These calculated values have been blurred a little, so none is exact

Compound & Symmetry & Case & Method & Result \\
\hline
monoclinic HfO$_{2}$ & #14 & aluminum atom occupying a hafnium lattice site next to a niobium atom occupying a hafnium lattice site (Al$_\text{Hf}$–Nb$_\text{Hf}$) & approximate DFT-HSE06 & pair binding energy for (Al$_\text{Hf}$–Nb$_\text{Hf}$)$^{-1}$ from Al$_\text{Hf}^{-1}$ + Nb$_\text{Hf}^{0}$ (positive = bound) 0.56 eV \\
wurtzite GaN & - & sulfur atom occupying a nitrogen lattice site next to a nitrogen vacancy (S$_\text{N}$–V$_\text{N}$) & approximate DFT-HSE06 & pair binding energy for neutral pair from neutral constituents (positive = bound) 1.72 eV \\
4H-SiC & P63mc & vanadium (V, which isn't a vacancy) on Si's site next to a vacancy of C & approximate DFT-HSE06 & pair binding energy for (vanadium$_\text{Si}$–V$_\text{C}$)$^{0}$ from vanadium$_\text{Si}^{0}$ + V$_\text{C}^{0}$ (positive = bound) 2.16 eV \\